Estimated by a model fitted to DFT

compound & space group & case & theory & remark & result \\
\hline
4H-SiC & - & Li-Ti pair (Li$_{\mathrm{i}}$–Ti$_{\mathrm{Si}}$) & estimated HSE06 & - & binding energy of the complex (energy released on pairing) for neutral defects 1.26 eV \\
zinc blende ZnTe & - & Ru$_{\mathrm{i}}$ diffusion, charge state +1 & ML-r2SCAN & - & migration barrier 0.76 eV \\
YOF & R-3m & Be migration by the interstitial mechanism, rhombohedral, charge +2 & estimated r2SCAN & - & migration barrier 0.98 eV \\
ordered Hf$_{0.5}$Zr$_{0.5}$O$_{2}$ & Pc & Fe-Be pair (Fe$_{\mathrm{Hf}}$–Be$_{\mathrm{Zr}}$), an ordered alloy & estimated HSE06 & shallow levels aren't counted & E$_{c}$ − ε(−/2−) 4.07 eV \\